Machine-learning estimates, not calculations

Task: estimate the ML-predicted r²SCAN+rVV10 result for cubic cesium lead fluoride (100) deposited on tetragonal platinum(II) sulfide (101).
Answer: work of separation 0.9 J/m²

Q: What does ML-predicted r²SCAN+rVV10 give for Rh(111) on TiSi2(010) (C54 structure) (remark: this method has passed no lab check, and failed one on pairs that react)?
A: The work of separation is 4.7 J/m².

Q: What does ML-predicted r²SCAN+rVV10 give for cubic AuZn(110) deposited on hexagonal potassium bismuthide (10-10) (remark: this method failed a lab check: work of separation)?
A: The work of separation is 0.8 J/m².

Task: estimate the ML-predicted r²SCAN+rVV10 result for cubic MgSe2(100) deposited on cubic SiC2N4(100).
Answer: work of separation 0.8 J/m²

Task: estimate the ML-predicted r²SCAN+rVV10 result for cubic holmium nitride (100) deposited on cubic rubidium iodide (110).
Answer: work of separation 0.3 J/m²

Q: What does ML-predicted r²SCAN+rVV10 give for hexagonal SrPd5(11-21) deposited on hexagonal Zr2InN(0001)?
A: The work of separation is 4.1 J/m².

Q: What does ML-predicted r²SCAN+rVV10 give for ruthenium(0001)/Nb-terminated niobium diboride (0001) (remark: this method has passed no lab check, and failed one on pairs that react)?
A: The work of separation is 6.1 J/m².

Task: estimate the ML-predicted r²SCAN+rVV10 result for cubic BaNbO3(110) deposited on cubic iridium(111).
Answer: work of separation 2.2 J/m²

Task: estimate the ML-predicted r²SCAN+rVV10 result for lanthanum(001)/Mo-terminated dimolybdenum boride (001) (remark: this method has passed no lab check, and failed one on pairs that react).
Answer: work of separation 2.9 J/m²

Task: estimate the ML-predicted r²SCAN+rVV10 result for trigonal Mg3Nb6O11(0001) deposited on cubic cesium hexachlorostannate (111).
Answer: work of separation 0.8 J/m²

Q: What does ML-predicted r²SCAN+rVV10 give for P63/mcm Y5Ge3(0001) on Fm-3m Ir(100)?
A: The work of separation is 4.4 J/m².

Task: estimate the ML-predicted r²SCAN+rVV10 result for Pnma SrNbO3(010) on P-4m2 Si3Ge(110) [diamond structure (100)] (remark: this method failed a lab check: work of separation).
Answer: work of separation 2.1 J/m²

Task: estimate the ML-predicted r²SCAN+rVV10 result for orthorhombic iridium monosilicide (010) deposited on trigonal hafnium diselenide (0001) (remark: this method failed a lab check: work of separation).
Answer: work of separation 0.8 J/m²

Q: What does ML-predicted r²SCAN+rVV10 give for hexagonal AuSn(0001) deposited on tetragonal Y2BiO2(103)?
A: The work of separation is 1.3 J/m².

Q: What does ML-predicted r²SCAN+rVV10 give for Fm-3m Rh(110) on Cmmm Ta5B6(010)?
A: The work of separation is 5.6 J/m².

Q: What does ML-predicted r²SCAN+rVV10 give for monoclinic dicopper tin trisulfide (010) deposited on monoclinic gallium(III) selenide (010)?
A: The work of separation is 1.1 J/m².

Q: What does ML-predicted r²SCAN+rVV10 give for Ir(001) on MoSi2(101) (molybdenum disilicide structure) (remark: this method has passed no lab check, and failed one on pairs that react)?
A: The work of separation is 5.1 J/m².

Q: What does ML-predicted r²SCAN+rVV10 give for trigonal titanium ditelluride (0001) deposited on cubic sodium sulfide (111) (remark: this method failed a lab check: work of separation)?
A: The work of separation is 0.3 J/m².

Task: estimate the ML-predicted r²SCAN+rVV10 result for cubic tantalum carbide (100) deposited on monoclinic zirconium tritelluride (001).
Answer: work of separation 0.8 J/m²

Q: What does ML-predicted r²SCAN+rVV10 give for R-3m KPrS2(0001) on Fm-3m HfO2(111)?
A: The work of separation is 0.3 J/m².

Task: estimate the ML-predicted r²SCAN+rVV10 result for cubic gold(111) deposited on monoclinic Lu2WO6(101) (remark: this method failed a lab check: work of separation).
Answer: work of separation 0.9 J/m²

Q: What does ML-predicted r²SCAN+rVV10 give for cubic FeNi3(110) deposited on orthorhombic trinickel boride (010)?
A: The work of separation is 4.7 J/m².

Task: estimate the ML-predicted r²SCAN+rVV10 result for cubic cesium(111) deposited on cubic molybdenum(110).
Answer: work of separation 0.8 J/m²

Task: estimate the ML-predicted r²SCAN+rVV10 result for yttrium(0001)/ceria(111) (remark: this method failed a lab check: a work of adhesion's change between two substrates).
Answer: work of separation 3.1 J/m²